ML estimates for possibly hypothetical materials

formula, symmetry, case, theory, remark, result
AsILi6O5, Cc, -, ML-r²SCAN, -, electron band mass 0.5 mₑ
"crystalline N3Ru/amorphous Al2O3 stack, interfacial oxygen 2 nm⁻²", -, -, ML-r²SCAN, a learned potential made the glass, W_sep (unrelaxed) 2.0 J m⁻²
Ga3Bi/amorphous Al2O3 stack, -, -, ML-r²SCAN, a learned potential made the glass, W_sep (unrelaxed) 0.4 J m⁻²
CrF5Sc, P21/c, (10-1)-oriented surface, ML-r2SCAN+U, -, ionization potential 5.2 eV